- Zr8NbSe11S (100) (#38): ML-r2SCAN+rVV10 surface energy 0.89 J m⁻²
- Mg5Ge (Cm), (010) surface: an ML model of the study of adsorption in HSE06 (starting from r2SCAN's structures) DFT-HSE06 adsorption energy of atomic hydrogen -0.26 eV
- Zr0.9Ba0.1O1.9 on a 4H-SiC substrate: ML-r2SCAN with hybrid band edges (remark: a learned potential made the glass; this method failed a lab check) conduction band offset (insulator relative to the semiconductor) 0.36 eV
- intermetallic MoCoNi6 (#38): ML-r2SCAN meta-GGA B0 231 GPa
- glassy Ti-Si-O (cation ratio Ti:Si = 56:44): ML-r2SCAN+rVV10 (remark: a learned potential made the glass) density 2.99 g cm⁻³
- natrotantite (Na2Ta4O11): ML-r2SCAN meta-GGA r2SCAN electronic dielectric constant 4.74
- ordered Ba0.5Sr0.5Ag3Pd2 (#81): ML-r2SCAN meta-GGA modulus of rigidity (G) 28.6 GPa
- Sr2SeCl2 (#164): ML-r2SCAN+rVV10 hole eff. mass 1.70 m₀
- Al0.1875Ga0.8125P/In0.125Ga0.875As0.5625P0.4375 on AlP(001): ML-HSE06 + SOC (remark: this method failed a lab check) conduction band discontinuity ΔEc (positive if higher in the second layer) 0.08 eV
- glassy SrLaBSiON (12.8 at.% Sr, 12.4 at.% La, 9.7 at.% B, 9.3 at.% Si, 38.5 at.% O and 17.3 at.% N): ML-r2SCAN with HSE06's shift (remark: a learned potential made the glass; this method failed a lab check) predicted Tauc-plot optical bandgap 3.97 eV
- intermetallic Zr2Rh3In2 (#224), neutral Zr monovacancy, μ_Zr at the Zr-rich limit: ML-r2SCAN meta-GGA formation enthalpy 2.32 eV
- Cd4MgTa10O30 (Imm2): ML-r2SCAN meta-GGA effective mass of electrons 0.84 m₀